These calculated values have been blurred a little, so none is exact.

Entry for YOBr on GaTe (remark: this method failed a lab check: barrier for holes): approximate r2SCAN+rVV10 with HSE06 band edges VBO (GaTe relative to YOBr) = about 2.6 eV.
With the approximate HSE functional, the association energy (positive = bound) for neutral defects for a defect pair of F at the O position and Ba at the Hf position in monoclinic HfO2 (remark: the host may rearrange around Ba_Hf(0)) works out to 4.9 eV.
The association energy (positive = bound) for Ge_Zr⁰ + Ge_Zr⁰ → (Ge_Zr–Ge_Zr)⁰ for a defect pair of Ge at the Zr position and Ge at the Zr position in monoclinic ZrO2 (P2_1/c), according to approximate PBE0, is 0.25 eV.
Note that the approximate dielectric-dependent hybrid+SOC CBO (AgTaO3 relative to LaAl0.25In0.75O3) for LaAl0.25In0.75O3/AgTaO3 on LaAl0.25In0.75O3(001) (remark: this method failed a lab check: barrier for electrons) is about -1.52 eV.
Here the grain boundary segregation energy per defect for a Σ11(113) GB in Co with substitutional S at the compressed site is given by approximate r²SCAN as -0.41 eV.
We report the approximate HSE donor level (+/0) above Ev for N at the O position in MgO (Fm-3m) as 1.05 eV.
Modelling N_As at the In0.5Al0.5As/In0.5Ga0.5As(001) interface (1.44×10¹⁴ per cm²) with approximate r²SCAN, one finds that the energy for As-site substitution in the In0.5Ga0.5As interior with respect to the main interfacial site is about 0.67 eV.
In the case of beryllium substituted for germanium or silicon at the interface of Si0.5Ge0.5 grown on Si(111) (1.95×10¹⁴ per cm²) (remark: the alloy is an ordered stand-in), the energy for Ge-site substitution in the Si0.5Ge0.5 interior with respect to the main interfacial site from approximate r²SCAN is about 0.0 eV.
Method: approximate r2SCAN+rVV10 with HSE06 band edges; property: VBO (MoSSe relative to HfSeS); structure: HfSeS/MoSSe bilayer (remark: this method failed a lab check: barrier for holes); value: about 0.29 eV.
In the case of a Σ17(410) grain boundary in Cu with substitutional S at both the loose site and the tight site, the grain boundary segregation energy per defect from approximate r²SCAN is -0.94 eV.
